# Learned estimates of DFT results

formula  theory  interfacial energy [J/m²]
AlGaN₂(0001) covered by ErGa₂  ML-DFT-r2SCAN  0.9